{"formula": "Sr₃BiO", "sg": "Pm3̄m, no. 221", "xc": "ML-r2SCAN+rVV10", "44 component of the elastic stiffness tensor in Voigt notation [GPa]": 31.7}
{"formula": "Sn₃ZrSe₄", "sg": "P4̄3m, no. 215", "xc": "ML-r²SCAN", "44 component of the elastic stiffness tensor in Voigt notation [GPa]": 3.8}
{"formula": "Hf₂MgGe₇Pd₂", "sg": "R3̄m, no. 166", "xc": "ML-r²SCAN", "44 component of the elastic stiffness tensor in Voigt notation [GPa]": 49.3}
{"formula": "C₄H₁₂N₂O₈P₂Zn₂", "sg": "P1̄, no. 2", "xc": "ML-r2SCAN+rVV10", "44 component of the elastic stiffness tensor in Voigt notation [GPa]": 20.5}
{"formula": "Sr₂Ni₂Au₂Si", "sg": "C2/m, no. 12", "xc": "ML-r²SCAN", "44 component of the elastic stiffness tensor in Voigt notation [GPa]": 30.0}
{"formula": "V8Ni", "sg": "I4/mmm", "xc": "ML-r²SCAN", "44 component of the elastic stiffness tensor in Voigt notation [GPa]": 48.6}
{"formula": "CsCdPS3", "sg": "P21/c", "xc": "ML-r2SCAN+rVV10", "44 component of the elastic stiffness tensor in Voigt notation [GPa]": 9.9}
{"formula": "Nb2SbPdSe5", "sg": "P63mc", "xc": "ML-r2SCAN+rVV10", "44 component of the elastic stiffness tensor in Voigt notation [GPa]": 15.0}
{"formula": "Ca₃Ga₂(HPO₃)₆", "sg": "R3̄, no. 148", "xc": "ML-r²SCAN", "44 component of the elastic stiffness tensor in Voigt notation [GPa]": 31.3}
{"formula": "Zr₄OC", "sg": "C2/c, no. 15", "xc": "ML-r²SCAN", "44 component of the elastic stiffness tensor in Voigt notation [GPa]": 66.5}
{"formula": "Hf₂MnSi₂", "sg": "P4/mbm, no. 127", "xc": "ML-r²SCAN", "44 component of the elastic stiffness tensor in Voigt notation [GPa]": 131.4}
{"formula": "Ir3Sn2Ge", "sg": "P-62m", "xc": "ML-r²SCAN", "44 component of the elastic stiffness tensor in Voigt notation [GPa]": 78.0}
{"formula": "ZnNi₃O₇", "sg": "R3̄, no. 148", "xc": "ML-r2SCAN+U", "44 component of the elastic stiffness tensor in Voigt notation [GPa]": 17.4}
{"formula": "Sc2Mn7SiSb2", "sg": "P1", "xc": "ML-r²SCAN", "44 component of the elastic stiffness tensor in Voigt notation [GPa]": 44.9}
{"formula": "TiPdAu₂", "sg": "Pmmn, no. 59", "xc": "ML-r²SCAN", "44 component of the elastic stiffness tensor in Voigt notation [GPa]": 58.7}
{"formula": "Ti3TaC2Ga2", "sg": "P3m1", "xc": "ML-r²SCAN", "44 component of the elastic stiffness tensor in Voigt notation [GPa]": 126.3}